| Crystal | Theory | E_c − E_F at the interface [eV] |
|---|---|---|
| Y₂SiO₅(−111) (X2 oxyorthosilicate structure) with a Sb(0001) overlayer | ML-r2SCAN+rVV10 with HSE06 band edges | 3.48 |
| La₂SiO₅(−101) (X1 oxyorthosilicate structure) with a Pt(001) overlayer | ML-r2SCAN+rVV10 with HSE06 band edges | 3.66 |
| Ni(111) on NaTaO3(010) (orthorhombic perovskite structure) | ML-r2SCAN+rVV10 with HSE06 band edges | 0.51 |
| HfSiO₄(100) (zircon structure) with a Tl(0001) overlayer | ML-r2SCAN+rVV10 with HSE06 band edges | 2.10 |
| Si₃N₄(0001) (β-silicon nitride structure) with a Pb(111) overlayer | ML-r2SCAN+rVV10 with HSE06 band edges | 3.72 |
| Re(0001) on KCl(001) (rock salt structure) | ML-r2SCAN+rVV10 with HSE06 band edges | 2.78 |
| Pt3Sn(111) on Ca-ended CaTiO3(010) (orthorhombic perovskite structure) | ML-r2SCAN+rVV10 with HSE06 band edges | 1.45 |
| KTaO₃(110) (cubic perovskite structure) with a Cd(0001) overlayer | ML-r2SCAN+rVV10 with HSE06 band edges | -0.53 |